All values below are estimates from a machine-learned model of what the named method would give, not calculations or measurements. Some random noise has been added.

Within the ML-HSE06 approximation, the neutral-pair binding energy (positive when the pair is more stable than its separate neutral parts) for the 1NN complex of As on the C sublattice with one Sb atom in place of a host Si atom in 4H-SiC takes the value about 0.48 eV.
In the ML-r2SCAN description of AlN(11-20) (wurtzite structure) coated with Sb(0001), with F at 1.29 monolayer coverage at the boundary (remark: not checked against measurements), the relaxed separation energy per unit area is 0.5 J/m².
Property: relaxed separation work; system: Au(111) on YVO4(100) (zircon structure) with 6.7 atoms of F per square nanometre where the two meet (remark: this method failed a lab check: a work of adhesion's change between two substrates); ML-r2SCAN+rVV10 value: 1.2 J/m2.
Within ML-HSE06, the pair binding strength (energy by which the neutral pair lies below its separate neutral constituents) for a complex of Cr at an interstitial site and the Ga-on-Si substitution at nearest-neighbour separation in SiGe (F-43m) comes to about 1.3 eV.
When an interstitial Ni atom sitting between the W (bcc) film and the SiGe(110) surface (remark: an idealized interface) is treated with ML-r2SCAN, the segregation energy is -1.9 eV.
Applied to the Pt3Sn(111)/fluorite-type CaF2(111) stack with 7.9 S atoms per square nanometre between the layers (remark: not checked against measurements), ML-r2SCAN gives the relaxed film-substrate work of separation as 0.1 J/m².
The ML-r2SCAN result for the separation energy per unit area (after relaxation, impurity kept on the side that minimizes the energy) of the interface between Bi(0001) and fluorite-type ThO2(111) containing O at a dose of 5.8e14 cm^-2 (remark: not checked against measurements) is 0.83 J/m².
ML-HSE06 predicts the binding energy (energy released when two neutral defects form a neutral pair) for interstitial Co in the first coordination shell of a single B atom replacing Si in 4H-SiC to be about 3.3 eV.
